Surrogate-model predictions

- monoclinic HfO2 (space group P21/c), Y_Hf-N_i pair: estimated HSE06 (remark: shallow levels aren't counted) transition level for +1/0 relative to the VBM 2.21 eV
- bulk 2H-MoS2, C_Mo-Li_i complex: ML-HSE06 (remark: shallow levels aren't counted) transition level above valence band (0/-1) 0.41 eV
- α-Al2O3, Al on the O sublattice as a nearest neighbour of the Zn_Al substitutional defect: surrogate HSE06 (remark: shallow levels aren't counted) E(-1/-2) − E_VBM 5.47 eV
- β-Ga2O3, As on Ga's site next to Ti on Ga's site: surrogate HSE06 (remark: shallow levels aren't counted) location of ε(+3/+1) above the valence band edge 2.51 eV
- ZrSiO4 (space group I41/amd), S_O-H_i complex: ML-estimated HSE06 (remark: shallow levels aren't counted) +1/-1 thermodynamic level (from VBM) 4.74 eV
- 4H-SiC (space group P63mc), Ag occupying one Si site as a nearest neighbour of the F interstitial: surrogate HSE06 (remark: shallow levels aren't counted) energy of the -2/-3 transition above the valence band top 2.43 eV
- monoclinic ZrO2, first-neighbour pair formed by Si substituting for Zr and In occupying one Zr site: estimated HSE06 (remark: shallow levels aren't counted) transition level above valence band (-2/-3) 5.05 eV
- 2H-AlN, O on N's site next to P on N's site: ML-estimated HSE06 (remark: shallow levels aren't counted) +1/-1 thermodynamic level (from VBM) 4.87 eV